## Ir(111)/rutile-structured ZnF2(110)
ML-r2SCAN+rVV10 with HSE06 band edges results
φBn: 2.04 eV

## Ge0.90625Sn0.09375/In0.25Al0.3125Ga0.4375As heterojunction, (001) orientation, at the in-plane lattice constant of GaAs
ML-HSE06 + spin-orbit coupling results
remark: this method failed a lab check
CBO (second layer relative to the first layer): 0.17 eV

## TmTi2GaSi3 in Cc, (31-1) surface
ML-r²SCAN results
surface energy σ: 1.54 J/m^2

## glassy SiO2-Ga2O3-SnO2 (molar ratio 60.4:18.3:21.3)
ML-r2SCAN+rVV10 results
remark: a learned potential made the glass
Young modulus: 75 GPa

## Zn4Te3S in P-43m, Zn interstitial migration, ion charge: 2, path: the easiest
ML-r2SCAN+rVV10 on a learned potential's paths results
Em: 0.47 eV

## HfTi2Ta6Mo in R-3m
ML-r²SCAN results
heat of formation: 0.03 eV/atom

## film of cubic ZnS(100) on cubic GaAs(100), lattice match 2
ML-r2SCAN+rVV10 results
remark: this method failed a lab check
interfacial work of separation: 2.55 J/m^2

## YRhTe in F-43m, migration of the Te vacancy, path: the easiest
ML-r2SCAN on a learned potential's paths results
Em: 2.03 eV

## CsYSi4S10 in P-1
ML-r2SCAN+rVV10 results
heat of formation: -1.17 eV/atom

## fcc Al, Mn in dilute solid solution
ML-r²SCAN results
enthalpy of dissolution of the solute from its elemental form: -0.61 eV

## a-Ge0.7Hf0.3O2/4H-SiC interface
ML-r2SCAN with hybrid band edges results
remark: a learned potential made the glass; this method failed a lab check
conduction-band offset ΔEc (barrier for electrons): 0.35 eV

## GaAsSe3 in R3m
ML-r2SCAN+rVV10 results
modulus of rigidity (G): 17.7 GPa